{"formula": "P4N5", "sg": "I4/m, tetragonal", "xc": "ML-r2SCAN, quasi-harmonic to first order", "r²SCAN orientation-averaged coefficient of linear thermal expansion at 300 K [ppm/K]": 5}
{"formula": "Zn3Rh", "sg": "P-6", "xc": "ML-DFT-r2SCAN", "orientation-averaged linear expansion coefficient α(300 K) [ppm/K]": 15}